Estimated by a model fitted to DFT

Ba2ZnO3(001)/cubic GeTe(100) stack
functional: ML-predicted r²SCAN+rVV10
W_sep: 1.03 J m-2

ZrRu(110)/Hf2S(0001) stack
functional: ML-predicted r²SCAN+rVV10
W_sep: 4 J m-2

BaMoO3(110)/Al(100) stack
functional: ML-predicted r²SCAN+rVV10
W_sep: 1.69 J m-2

CdP2(100)/KTaO3(110) stack
functional: ML-predicted r²SCAN+rVV10
W_sep: 0.86 J m-2

Y3Ge5(010)/BaMg2As2(10-11) stack
functional: ML-predicted r²SCAN+rVV10
remark: this method failed a lab check: work of separation
W_sep: 0.74 J m-2

Pt3Te4(0001)/MgBe2N2(0001) stack
functional: ML-predicted r²SCAN+rVV10
remark: this method failed a lab check: work of separation
W_sep: 0.39 J m-2

AlSb(110)/Cu2GeS3(010) stack
functional: ML-predicted r²SCAN+rVV10
W_sep: 0.89 J m-2

TaRu(110)/Mg(10-10) stack
functional: ML-predicted r²SCAN+rVV10
W_sep: 2.79 J m-2

AgInS2(101)/cubic CdSe(100) stack
functional: ML-predicted r²SCAN+rVV10
W_sep: 0.56 J m-2

Fm-3m Pd(110) on I4/m Nb5Se4(100)
functional: ML-predicted r²SCAN+rVV10
W_sep: 2.26 J m-2

TiPtGe(100)/SnO(001) stack
functional: ML-predicted r²SCAN+rVV10
W_sep: 1.16 J m-2

P6/mmm SrPd5(10-10) on Pm-3m SrMg(111)
functional: ML-predicted r²SCAN+rVV10
W_sep: 3.48 J m-2

Nb2C(100)/Ga(001) stack
functional: ML-predicted r²SCAN+rVV10
W_sep: 3.41 J m-2

Ta3Al2C(100)/MgAg(100) stack
functional: ML-predicted r²SCAN+rVV10
W_sep: 2.63 J m-2

GeAsSe(001)/CsH(100) stack
functional: ML-predicted r²SCAN+rVV10
W_sep: 0.3 J m-2

TiAl3(001)/XeIF7(001) stack
functional: ML-predicted r²SCAN+rVV10
remark: this method failed a lab check: work of separation
W_sep: 3.82 J m-2